{"formula": "La2SiO5(010)/SrAgP(10-14) heterojunction", "xc": "ML-r²SCAN+rVV10 with HSE06 band edges", "valence offset (film less substrate) [eV]": -4.15}
{"formula": "LiBr(100)/Ba3V2O8(0001) heterojunction", "xc": "ML-r²SCAN+rVV10 with HSE06 band edges", "valence offset (film less substrate) [eV]": 0.49}
{"formula": "PbSe(110)/WSe2(0001) heterojunction", "xc": "ML-r²SCAN+rVV10 with HSE06 band edges", "valence offset (film less substrate) [eV]": 0.43}
{"formula": "Ta3N5(110)/hexagonal MoS2(0001) heterojunction", "xc": "ML-r²SCAN+rVV10 with HSE06 band edges", "valence offset (film less substrate) [eV]": -0.24}
{"formula": "KF(100)/ZnTe(110) heterojunction", "xc": "ML-r²SCAN+rVV10 with HSE06 band edges", "valence offset (film less substrate) [eV]": -3.76}
{"formula": "RbLaS2(0001)/KMnF3(100) heterojunction", "xc": "ML-r²SCAN+rVV10 with HSE06 band edges", "valence offset (film less substrate) [eV]": 1.84}
{"formula": "KCl(110)/Rb2Se(111) heterojunction", "xc": "ML-r²SCAN+rVV10 with HSE06 band edges", "valence offset (film less substrate) [eV]": -3.06}
{"formula": "SrF2(110)/CaCl2(100) heterojunction", "xc": "ML-r²SCAN+rVV10 with HSE06 band edges", "valence offset (film less substrate) [eV]": -1.48}